Task: estimate the ML-r2SCAN shifted to the HSE06 gap result for Ag₃TeF₇ in Cmc2₁, orthorhombic.
Answer: Abbe value 29.8

Task: estimate the ML-r2SCAN+rVV10 shifted to the HSE06 gap result for MgAs₂Pb₂Br₂O₆ in I4₁/amd, tetragonal.
Answer: Abbe value 20.1

Q: What does ML-r2SCAN shifted to the HSE06 gap give for Mn₂Sn₃TePbO₁₁ in P4, tetragonal?
A: The Abbe value is 18.6.

Q: What does ML-r2SCAN+U+rVV10 shifted to the HSE06 gap give for Hg₂PbNiCl₆ in Fm-3m, cubic?
A: The Abbe value is 15.3.

Task: estimate the ML-r2SCAN+rVV10 shifted to the HSE06 gap result for K3AgP2S7 in P21/c.
Answer: Abbe value 18.7

Task: estimate the ML-r2SCAN shifted to the HSE06 gap result for RbLi₂GeF₈ in P6₃mc, hexagonal.
Answer: Abbe value 22.8

Task: estimate the ML-r2SCAN shifted to the HSE06 gap result for KGdSiS₄ in P2₁, monoclinic.
Answer: Abbe value 21.2

Task: estimate the ML-r2SCAN+U shifted to the HSE06 gap result for MnTiO(MoO4) in C2/c.
Answer: Abbe value 10.3

Q: What does ML-r2SCAN+rVV10 shifted to the HSE06 gap give for ordered Na₀.₆Li₀.₄Br in I4/mmm, tetragonal?
A: The Abbe value is 36.9.

Q: What does ML-r2SCAN+rVV10 shifted to the HSE06 gap give for CeSeI in Pbca, orthorhombic?
A: The Abbe value is 18.9.

Task: estimate the ML-r2SCAN shifted to the HSE06 gap result for KNa4I5 in C2/m.
Answer: Abbe value 25.9

Q: What does ML-r2SCAN+rVV10 shifted to the HSE06 gap give for P₁₂H₇Cl₂N in P2₁, monoclinic?
A: The Abbe value is 10.0.

Task: estimate the ML-r2SCAN+rVV10 shifted to the HSE06 gap result for Sc₂Nb₅Sb₃O₂₀ in P-42m, tetragonal.
Answer: Abbe value 20.0

Q: What does ML-r2SCAN+rVV10 shifted to the HSE06 gap give for P₆H₈Cl₂AgN₄ in P-1, triclinic?
A: The Abbe value is 24.8.

Q: What does ML-r2SCAN+rVV10 shifted to the HSE06 gap give for CsYGeBr₆ in P2₁2₁2₁, orthorhombic?
A: The Abbe value is 19.1.

Q: What does ML-r2SCAN+rVV10 shifted to the HSE06 gap give for Cs₃TaTeS₃ in R3m, rhombohedral?
A: The Abbe value is 11.2.

Q: What does ML-r2SCAN+rVV10 shifted to the HSE06 gap give for C12H15ClN2O2 in P222?
A: The Abbe value is 27.5.

Q: What does ML-r2SCAN+U shifted to the HSE06 gap give for MgCrSi2O6 in Pbca?
A: The Abbe value is 61.3.

Task: estimate the ML-r2SCAN+rVV10 shifted to the HSE06 gap result for Rb₆BaCl₈ in R-3, rhombohedral.
Answer: Abbe value 49.5

Task: estimate the ML-r2SCAN shifted to the HSE06 gap result for KBa₃AlSn₈F₄₁ in P-1, triclinic.
Answer: Abbe value 42.4

Q: What does ML-r2SCAN shifted to the HSE06 gap give for Sr₆Bi₂Te₃O₁₈ in Immm, orthorhombic?
A: The Abbe value is 23.0.

Task: estimate the ML-r2SCAN shifted to the HSE06 gap result for LuScO₃ in P2₁/c, monoclinic.
Answer: Abbe value 45.2

Q: What does ML-r2SCAN+U shifted to the HSE06 gap give for Cs2KNi2F7 in Cmm2?
A: The Abbe value is 73.

Q: What does ML-r2SCAN+rVV10 shifted to the HSE06 gap give for B₁₅H₁₇N₃O₃Se in P-1, triclinic?
A: The Abbe value is 27.4.